Pa₇Zn₄C₇IN (I4̄); ML-DFT-PBEsol; electron-phonon resistivity at 300 K: 131 micro-ohm cm
TiSnWO7 (R-3m), (10-11) surface, from the bulk band edges; ML-hybrid DFT (HSE06); ionization potential (IP): 9.67 eV
GaAs/GaP on AlAs(110); ML-HSE06 + spin-orbit coupling (remark: this method failed a lab check); valence band offset Ev(first layer) − Ev(second layer): 0.32 eV
InAs₀.₇₅Sb₀.₂₅/CdS₀.₉₃₇₅Te₀.₀₆₂₅ heterojunction, coherently strained to (001)-oriented AlP₀.₁₂₅Sb₀.₈₇₅; ML-HSE06 + spin-orbit coupling (remark: this method failed a lab check); conduction band offset Ec(second layer) − Ec(first layer): 0.31 eV
ZnGa2O4 (Imma), Ga and Zn on each other's sites, charge: 0; ML-DFT (r2SCAN); antisite pair formation energy (nearby sites): -0.07 eV
K₂Ta₃Nb₃P₃S₆ (P6̄2m); ML-DFT (r2SCAN); ΔHf: -1.28 eV/atom
SiGe (001) covered by RhSn₂; ML-DFT (r2SCAN); interfacial energy: 0.74 J/m^2
BaPtBiSb (Cmcm); ML-DFT (r2SCAN); incompressibility: 63 GPa
titanium rhenium oxide (Ti₂ReO₆) (P2₁/c); ML-DFT (r2SCAN); estimated band gap: 0.57 eV
BCu₃Se₃ (R3̄), (0001) slab; ML-DFT (r2SCAN); ionization potential (IP): 4.95 eV
NbMoAl₆ intermetallic (Imm2); ML-DFT (r2SCAN); bare plasma frequency ωpl: 2.67 eV
TlCa2Br5 (I4/mcm), (112) surface; ML-r²SCAN+rVV10; ionization potential (IP): 6.69 eV
BaHfSeS₂ (Pnma), fluorine on the sulfur site (FS); ML-hybrid DFT (HSE06) (remark: further charges may be stable); (0/-) thermodynamic transition level above the valence band edge: 2.11 eV
lanthanum nitride (La₄N) (Pm3̄m); ML-DFT (r2SCAN); estimated band gap: 0.00 eV
a-Al₅₄Se₄₆; ML-r²SCAN+rVV10 (remark: a learned potential made the glass); formation energy per atom: -0.73 eV/atom
zirconium chromium silicide (ZrCr₆Si₆) (P6/mmm); ML-DFT (r2SCAN); incompressibility: 197 GPa
Ir with Ga in solid solution (600 K); ML-DFT (r2SCAN); Gibbs free energy of grain boundary segregation: -0.43 eV
potassium magnesium trifluoride (Pm3̄m), (100) slab; ML-DFT (r2SCAN); ionization potential (IP): 7.23 eV
Zr₂As₂TeSe (Imm2), (Zr_Te + Te_Zr) defect complex, charge: 0; ML-DFT (r2SCAN); antisite pair formation energy (nearby sites): 4.52 eV
La₂MgBi₂ intermetallic (I4/mmm), (001) slab; ML-DFT (r2SCAN); r2SCAN-calculated sulfur adsorption energy ΔE_S: -2.27 eV
Pt₅Ga₂ intermetallic (C2/c); ML-DFT-PBEsol; electron-phonon resistivity at 300 K: 45.6 micro-ohm cm
Ba4Sr2Ca3B6O18 (Pbca); ML-r²SCAN0 (remark: without LO-TO splitting); maximum zone-center phonon frequency (no LO-TO splitting): 1376 cm⁻¹
barium tin gold oxide (BaSn₂AuO₆) (Cmmm); ML-DFT (r2SCAN); incompressibility: 162 GPa
Sc₂Mg₅In intermetallic (Amm2); ML-DFT (r2SCAN); bare plasma frequency ωpl: 3.57 eV
La4Bi2Ti2O4Te (I4/mmm); ML-hybrid DFT (HSE06); estimated band gap: 0.00 eV
rubidium silver oxide (RbAgO) (I4/mmm), (110) slab, from the bulk band edges; ML-hybrid DFT (HSE06); ionization potential (IP): 4.09 eV
Li₂CoO(BO₃) (P2₁/c), (001) slab, from the bulk band edges; ML-DFT (r2SCAN); ionization potential (IP): 5.39 eV
a-Ta₀.₆Bi₀.₂₂Ba₀.₁₈O₂.₀₁; ML-r²SCAN with HSE06's shift (remark: a learned potential made the glass; this method failed a lab check); estimated Tauc bandgap Eg: 4.33 eV
Nb₂ReRu intermetallic (Fm3̄m); ML-DFT (r2SCAN); estimated band gap: 0.00 eV
aluminum(II) oxide (P3̄m1); ML-r²SCAN+rVV10; incompressibility: 70 GPa
Nb₃Ag₅ intermetallic (P2₁/m); ML-r²SCAN, quasi-harmonic to first order; mean linear thermal expansion coefficient at 300 K from r2SCAN: 13.5 ×10⁻⁶ K⁻¹
Sr3CaO8 (R-3); ML-DFT (r2SCAN) (remark: without LO-TO splitting); maximum zone-center phonon frequency (no LO-TO splitting): 891 cm⁻¹